Machine-learning estimates, not calculations

Crystal & Functional & Remark & Work of separation [J/m²] \\
\hline
CuBS$_{2}$ (103) covered by Au (111) & ML-r²SCAN+rVV10 & this method failed a lab check: work of separation & 0.9 \\
CaIn$_{2}$P$_{2}$ (0001) covered by La$_{2}$O$_{2}$Te (101) & ML-r²SCAN+rVV10 & - & 0.79 \\
I4/mmm TiAl3(112) on Fm-3m La(111) & ML-r²SCAN+rVV10 & - & 2.21 \\
Im-3m W(110) on P6/mmm NbAu2(10-11) & ML-r²SCAN+rVV10 & - & 4.9 \\
LaOS (201) covered by NbB (001) & ML-r²SCAN+rVV10 & this method failed a lab check: work of separation & 2.02 \\
Pnnm PtGe2(010) on R-3m NaScO2(10-14) & ML-r²SCAN+rVV10 & this method failed a lab check: work of separation & 0.55 \\
Im-3m K(100) on P4/mmm MnIr(112) & ML-r²SCAN+rVV10 & - & 1.36 \\
Mg(0001) on N-ended MoN(11−20) (δ-MoN structure) & ML-r²SCAN+rVV10 & this method has passed no lab check, and failed one on pairs that react & 1.84 \\